Surrogate-model predictions

| Compound | Theory | Remark | W_sep [J/m2] |
|---|---|---|---|
| BaWO4(001) on top of tetragonal ZrO2(001) | ML-estimated r2SCAN+rVV10 | - | 1.4 |
| MoN(10-10) on top of WN(10-12) | ML-estimated r2SCAN+rVV10 | - | 4.6 |
| Pd7Se4(110) on top of Pa(110) | ML-estimated r2SCAN+rVV10 | - | 3.9 |
| Cmcm ZrSi2(010) on P21/m NbSe3(001) | ML-estimated r2SCAN+rVV10 | - | 2.1 |
| Ru(0001) on top of MgMoO4(110) | ML-estimated r2SCAN+rVV10 | this method failed a lab check: work of separation | 0.9 |
| I4/mmm Bi2O2Se(101) on P63/m PrBr3(11-20) | ML-estimated r2SCAN+rVV10 | - | 0.2 |
| Hf(10-10) on top of LaBi(100) | ML-estimated r2SCAN+rVV10 | - | 2 |
| TaNi3(001) on top of ScGe(001) | ML-estimated r2SCAN+rVV10 | - | 3.3 |
| TiRu(111) on top of Ta2Ni(110) | ML-estimated r2SCAN+rVV10 | - | 5.1 |
| Pmn21 AgCu2PS4(110) on Pnnm FeAs2(010) | ML-estimated r2SCAN+rVV10 | - | 0.6 |
| PdCoO2(0001) on top of LaZn(100) | ML-estimated r2SCAN+rVV10 | - | 5.3 |
| Hf3Al3C5(0001) on top of LaPt2(111) | ML-estimated r2SCAN+rVV10 | - | 3.6 |
| V3S(101) on top of NdZn(111) | ML-estimated r2SCAN+rVV10 | - | 2.8 |
| Bi2Se3(0001) on top of CuSbS2(001) | ML-estimated r2SCAN+rVV10 | - | 0.4 |
| Ta2O5(100) on top of Cu2ZnSiS4(010) | ML-estimated r2SCAN+rVV10 | - | 0.4 |
| Pm-3m TiRe(111) on Fddd TiGe2(111) | ML-estimated r2SCAN+rVV10 | - | 4.5 |